As2Ni2Zr in No. 139 by ML-r2SCAN → K0 148 GPa
In6WO12(12-3-1) grown on hexagonal BN(0001) by ML-r2SCAN+rVV10 with HSE06 band edges → barrier height for holes going from In6WO12 to BN -1.36 eV
Co(10-10)/phosphorene monolayer junction by ML-r2SCAN+rVV10 → work of separation without relaxation 3.82 J/m^2
junction between SrSnO3 and AgTaO3, coherently strained to (001)-oriented SrHf0.75Ti0.25O3 by an ML model of a dielectric-dependent hybrid+SOC (remark: this method failed a lab check) → barrier height for holes going from SrSnO3 to AgTaO3 -1.19 eV
P-3m1 SrZn2As2(0001) on P-1 Fe3Al2Si3(001) by ML-r2SCAN+rVV10 (remark: this method failed a lab check) → W_sep 1.97 J/m^2
amorphous N2Hg3/WSe2 monolayer gate stack by ML-r2SCAN with hybrid band edges (remark: a learned potential made the glass; this method failed a lab check) → barrier height for electrons going from WSe2 to N2Hg3 -0.01 eV
AuIn3Pt in No. 156 by ML-r2SCAN+rVV10 → elastic shear modulus 33.3 GPa
Br3RbSr in No. 63 by ML-r2SCAN → K0 17.3 GPa
BLaPdPt3 in No. 191 by ML-r2SCAN → Drude plasma frequency 3.89 eV
junction between CdS1−xTex (x = 0.375) and Zn0.375Cd0.25Mg0.375Se, coherently strained to (001)-oriented InP by ML-HSE06+SOC (remark: this method failed a lab check) → barrier height for electrons going from CdS0.625Te0.375 to Zn0.375Cd0.25Mg0.375Se 0.50 eV
BiCs2LaTe in No. 57 by ML-HSE06 → estimated band gap Eg 1.32 eV
Au7La3Pd4 in No. 71 by ML-r2SCAN → E_form -0.73 eV per atom
BiNbSe4 in No. 88, absolute temperature 300 K by ML-r2SCAN → kL (no isotope scattering) 0.87 W/(m K)
amorphous Ge38Ga21Sn6Te35 by ML-r2SCAN+rVV10 (remark: a learned potential made the glass) → mass density (ρ) 5.48 g/cm³
non-crystalline Zn26.1Zr10.9Sn5O58 by ML-r2SCAN with HSE06's shift (remark: a learned potential made the glass; this method failed a lab check) → estimated Tauc bandgap Eg 3.36 eV
amorphous Y61Hf39 oxide by ML-r2SCAN+rVV10 (remark: a learned potential made the glass) → mass density (ρ) 6.87 g/cm³
junction between In0.3125Ga0.6875As0.875Sb0.125 and GaAs1−xPx (x = 0.0625), coherently strained to (001)-oriented AlP by ML-HSE06+SOC (remark: this method failed a lab check) → barrier height for holes going from In0.3125Ga0.6875As0.875Sb0.125 to GaAs0.9375P0.0625 0.41 eV
amorphous Ga22As29Se49 by ML-HSE06 (remark: a learned potential made the glass) → estimated electronic band gap ignoring tail states 2.12 eV
Ir2Li6Zn in No. 164 by ML-r2SCAN → elastic shear modulus 26.6 GPa
AsCuF7 in No. 74, (001) surface plane by ML-r2SCAN → surface energy σ 0.12 J/m^2
WN(10-10) on hexagonal MoS2(0001) by ML-r2SCAN+rVV10 with HSE06 band edges (remark: this method failed a lab check) → Schottky barrier height for electrons 0.79 eV
InO6Sr2V in No. 87 by ML-r2SCAN+U (remark: without LO-TO splitting) → highest Γ-point phonon frequency 799 1/cm
Ag in No. 225, Pd in dilute solid solution by ML-r2SCAN → dissolution energy from the elemental solute -0.22 eV
Mo(100)/SnSe2 monolayer junction by ML-r2SCAN+rVV10 → work of separation without relaxation 6.46 J/m^2